Provenance: each value below was estimated by a machine-learned model emulating the named method, and none was calculated or measured. Some random noise has been added.

System: Na at an interstitial site at the buried interface of Na-covered Si(110) (remark: an idealized interface); functional: estimated r2SCAN; best-site segregation energy (interface minus semiconductor interior): -1.47 eV.
With estimated r2SCAN, the interface segregation energy (lowest-energy interface site minus semiconductor bulk site) for interstitial B at the buried interface of Sc3Si5-covered SiGe(110) (remark: an idealized interface) is about -3.3 eV.
In the estimated r2SCAN description of the Ti_i defect at an interface site in the YGa6 (relaxed from COD 1523759)/Si(111) stack (remark: an idealized interface), the energy of segregation (dopant at the optimal interface site minus dopant in the semiconductor) is -1.4 eV.
Estimated r2SCAN puts the best-site segregation energy for In occupying one Si site at the junction of amorphous In0.9P0.1O1.6 and Si(001) (remark: an idealized interface; a learned potential made the glass) at -0.1 eV.
Here the interfacial segregation energy for a substitutional P atom at the Re/SiGe(001) interface (remark: an idealized interface) is given by estimated r2SCAN as -1.3 eV.
With the estimated r2SCAN functional, the interfacial dopant segregation energy for Ga at a site normally held by Ge at the interface of Ge(001) with an overlayer of amorphous Al0.8Y0.2O1.5 (remark: an idealized interface; a learned potential made the glass) works out to -0.6 eV.
